Estimated by a model fitted to DFT

According to ML-estimated r²SCAN+rVV10, tetragonal Ba2CaWO6(110)/tetragonal ZnIn2Se4(100) has an interface separation energy of 0.37 J m⁻².

According to ML-estimated r²SCAN+rVV10, hexagonal MoN(11-20)/orthorhombic Ga(001) has an interface separation energy of 2.31 J m⁻².

According to ML-estimated r²SCAN+rVV10, a CuPd(110) coating on Ca-ended orthorhombic perovskite-type CaZrO3(010) (remark: this method failed a lab check: a work of adhesion's change between two substrates) has a work of interfacial separation per unit area of 1.18 J m⁻².

According to ML-estimated r²SCAN+rVV10, trigonal Te(10-10)/cubic HfO2(111) has an interface separation energy of 0.32 J m⁻².

According to ML-estimated r²SCAN+rVV10, orthorhombic ZrGe2(010)/orthorhombic YAlO3(100) (remark: this method failed a lab check: work of separation) has an interface separation energy of 1.52 J m⁻².

According to ML-estimated r²SCAN+rVV10, Fm-3m Cs2GeF6(110) on P-4m2 InGaSb2(100) [zincblende (110)] has an interface separation energy of 0.3 J m⁻².

According to ML-estimated r²SCAN+rVV10, cubic Ti3InN(100)/hexagonal Tb(10-10) has an interface separation energy of 2.58 J m⁻².

According to ML-estimated r²SCAN+rVV10, P3221 CaIr2P2(10-10) on P3121 BiPO4(10-10) has an interface separation energy of 1.53 J m⁻².